A fitted model's guesses for known or invented materials (not simulated directly)

Formula, Space group, Method, Estimated band gap [eV]
Ca₂Hf₅Ge₁₀B₃O₃₀, "R3m, #160", ML-r2SCAN meta-GGA, 0.6